## KBa$_{2}$PaS$_{5}$ in P2$_{1}$
ML-r²SCAN+rVV10 results
m$_{e}$*: 11.8 m_0

## chalcopyrite AgGaTe$_{2}$, substitutional Mg on the Ga site
ML-r²SCAN+rVV10 with HSE06 band edges results
remark: further charges may be stable
(-/0) level relative to the valence band maximum: 0.02 eV

## W2B on InAlAs2(110)
ML-r²SCAN results
interfacial energy γ: 2.07 J m-2

## Tl$_{3}$VO$_{3}$S in P2$_{1}$/m
ML-r²SCAN results
effective mass (holes): 1.26 m_0